Surrogate-model predictions

{"compound": "4H-SiC", "space_group": "P63mc", "system": "Au on Si's site next to interstitial Ni", "method": "surrogate DFT-HSE06", "remark": "shallow levels aren't counted", "(-1/-2) charge transition level above the VBM [eV]": 2.22}
{"compound": "ferroelectric orthorhombic HfO2", "system": "W substituting for Hf next to W substituting for Hf (W_{Hf}–W_{Hf})", "method": "ML-estimated DFT-HSE06", "remark": "shallow levels aren't counted", "(+3/+2) charge transition level above the VBM [eV]": 2.81}